# Estimates from a network trained on simulations for possibly hypothetical materials (not first-principles results)

In2SnTe (#141)
functional: ML-HSE06 hybrid DFT
formation energy: -0.15 eV/atom

Si2BC2P (#36)
functional: ML-HSE06 hybrid DFT
formation energy: -0.23 eV/atom

Sr2AgF7 (#140)
functional: ML-r2SCAN meta-GGA
formation energy: -2.96 eV/atom

Sc4Co7Si (#164)
functional: ML-r2SCAN meta-GGA
formation energy: -0.35 eV/atom

Al3CrO6 (#155)
functional: ML-r2SCAN+U
formation energy: -3.12 eV/atom

Sr2SnSiO4IF (#2)
functional: ML-r2SCAN+rVV10
formation energy: -2.87 eV/atom

L12 USn3
functional: ML-r2SCAN meta-GGA
formation energy: -0.24 eV/atom

CdZnAsI (#33)
functional: ML-optB86b-vdW
formation energy: -0.26 eV/atom